Machine-learning estimates for possibly hypothetical materials (not first-principles results)

ML-HSE06+SOC predicts that the Ga0.625In0.375N/In0.0625Al0.1875Ga0.75N heterojunction, coherently strained to (10−10)-oriented GaN (remark: this method failed a lab check) has a barrier height for electrons going from In0.375Ga0.625N to In0.0625Al0.1875Ga0.75N of 0.89 eV.